Task: estimate the ML-r2SCAN result for Pd2Au2Zr3 intermetallic [Cmmm].
Answer: crystal binding energy relative to isolated atoms 5.3 eV atom⁻¹

Task: estimate the ML-r2SCAN result for lanthanum gallium phosphide (LaGa2P3) [P3m1].
Answer: crystal binding energy relative to isolated atoms 4.1 eV atom⁻¹

Task: estimate the ML-r2SCAN result for Ga3Ge6Pd2Pt2RhAu4 [I4/mmm].
Answer: crystal binding energy relative to isolated atoms 4.1 eV atom⁻¹

Task: estimate the ML-r2SCAN result for Nb3TiMn8 [P3m1].
Answer: crystal binding energy relative to isolated atoms 4.2 eV atom⁻¹

Q: What does ML-r2SCAN give for IrFeBi intermetallic [F-43m]?
A: The crystal binding energy relative to isolated atoms is 4.4 eV atom⁻¹.

Task: estimate the ML-r2SCAN result for IrNiAmB2C [I-4m2].
Answer: crystal binding energy relative to isolated atoms 6.3 eV atom⁻¹

Task: estimate the ML-r2SCAN result for BaSiP2 [P41212].
Answer: crystal binding energy relative to isolated atoms 4.3 eV atom⁻¹

Q: What does ML-r2SCAN+rVV10 give for C15H13CsN2OS2 [P-1]?
A: The crystal binding energy relative to isolated atoms is 5.0 eV atom⁻¹.

Q: What does ML-r2SCAN+rVV10 give for Al2GeSe4 [C2]?
A: The crystal binding energy relative to isolated atoms is 3.9 eV atom⁻¹.

Task: estimate the ML-r2SCAN result for Ti7In2Ga3 intermetallic [Pmmn].
Answer: crystal binding energy relative to isolated atoms 4.2 eV atom⁻¹

Task: estimate the ML-r2SCAN result for aluminum zirconium nitride (AlZr3N3) [Pmmn].
Answer: crystal binding energy relative to isolated atoms 6.6 eV atom⁻¹

Task: estimate the ML-r2SCAN+rVV10 result for ZrO7P2 [R-3].
Answer: crystal binding energy relative to isolated atoms 6.2 eV atom⁻¹

Q: What does ML-r2SCAN give for LaPtSi [P63mc]?
A: The crystal binding energy relative to isolated atoms is 6.0 eV atom⁻¹.

Task: estimate the ML-r2SCAN result for calcium silver rhenium nitride (Ca2AgReN4) [P21/m].
Answer: crystal binding energy relative to isolated atoms 4.9 eV atom⁻¹

Q: What does ML-r2SCAN+rVV10 give for Cs5NaBi2 intermetallic [P6322]?
A: The crystal binding energy relative to isolated atoms is 1.8 eV atom⁻¹.

Q: What does ML-r2SCAN+rVV10 give for Be2SiC2 [P-4m2]?
A: The crystal binding energy relative to isolated atoms is 5.7 eV atom⁻¹.